Estimated by a model fitted to DFT

| formula | space group | case | theory | remark | result |
|---|---|---|---|---|---|
| HfZrO4 | Pc | substitutional Sc on the Hf sublattice next to interstitial Na, an ordered alloy | ML-estimated HSE06 | shallow levels aren't counted | thermodynamic 0/-2 level above the valence band 5.49 eV |
| hafnon (HfSiO4) | - | Mg_Hf-Ti_Hf pair | ML-estimated HSE06 | shallow levels aren't counted | E(+1/0) − E_VBM 0.3 eV |
| ZnO | - | vanadium interstitial migration, +1 charge state | ML-r²SCAN | - | migration barrier 1.03 eV |
| ZrO2 | P42/nmc | Re_Zr bound to a nearest-neighbour Zr vacancy with charge -1, tetragonal | ML-r2SCAN | - | rate-limiting migration barrier 3.45 eV |
| β-Ga2O3 | - | nearest-neighbor pair of an extra, interstitial carbon atom and substitutional tellurium on the oxygen sublattice | ML-HSE06 | shallow levels aren't counted | energy of the +1/0 transition above the valence band top 3.21 eV |
| monoclinic HfO2 | - | 1NN complex of one Br atom in place of a host O atom with W at a site normally held by Hf | estimated HSE06 | - | neutral complex dissociation energy 1.37 eV |
| wurtzite AlN | - | extra Co atom between lattice sites next to Ti occupying one Al site | ML-predicted HSE06 | - | fixed-charge binding energy (q = +3) -1.16 eV |
| InGaZnO4 | P2/m | Be atom occupying a Zn site paired with a N atom occupying an O site, an ordered alloy | ML-estimated HSE06 | shallow levels aren't counted | ε(+2/0) referenced to the valence band edge 1.23 eV |